None of the values below was calculated or measured; each is a machine-learned estimate of what the named method would yield. Some random noise has been added.

Modelling a Pt interstitial defect next to an Y-on-Cu substitution in cuprite dicopper oxide with surrogate HSE06, one finds that the pairing energy for neutral defects (energy released on pairing) is 1.3 eV.
For the Ti_W substitutional defect immediately neighbouring a single niobium atom replacing W in monolayer WSe2, the surrogate HSE06 defect-pair binding energy (all species neutral, positive for attraction) is 0.9 eV.
For the E_bind for neutral defects (positive = bound) of the complex formed by a substitutional cadmium impurity at the germanium site and a substitutional aluminum impurity at the germanium site (Cd_Ge–Al_Ge) in zinc-blende Si0.5Ge0.5 (an ordered alloy), surrogate HSE06 yields 0.8 eV.
With surrogate r2SCAN, the dopant segregation energy (positive if the dopant prefers the semiconductor interior to every interface site) for a single boron atom replacing Si at the Ti3Pt5/Si (111) interface (remark: an idealized interface) is -0.42 eV.
[surrogate HSE06] The binding energy (positive if they attract) (between neutral defects) for the (C_Zn + N_S) complex in zinc-blende SZn (F-43m) is about 5.7 eV.
Going by surrogate HSE06, the binding energy of the complex (positive means attraction) for neutral pair from neutral constituents for a Be substitutional complexed with O at an interstitial site in silicon should be 1.20 eV.
Evaluating the binding energy of the complex (positive if bound) for neutral defects for a vacancy of O next to Nb on Al's site in α-Al2O3 (R-3c) with surrogate HSE06 gives 1.69 eV.
The value we adopt for the surrogate HSE06 binding energy (positive if they attract) (between neutral defects) of a substitutional Sb impurity at the O site next to an Ag interstitial defect in sinoite (disilicon dinitride oxide) is 3.5 eV.
The short answer is that the surrogate HSE06 binding energy of the complex for neutral pair from neutral constituents (positive = bound) for a Na–Ni defect pair (Na_{i}–Ni_{Al}) in aluminium arsenide is 0.91 eV.
For a system consisting of a vanadium interstitial defect next to an Ag-for-Zr substitution in monoclinic ZrO2 (#14), the surrogate HSE06 E_bind (energy cost of separating the pair) for neutral pair from neutral constituents is about 6.9 eV.
Note on a monovacancy with four Te substituted in its first shell in diamond cubic Si (Fd-3m) with scandium at an interstitial site attached (remark: all defects neutral): incremental interstitial binding energy with surrogate HSE06 is 0.4 eV.
Density functional theory with surrogate HSE06 puts the complex binding energy (neutral defects, energy cost of separating the pair) for the complex formed by a Ti interstitial and the N vacancy (Ti_i–V_N) in sinoite (Si2N2O) at about 3.4 eV.
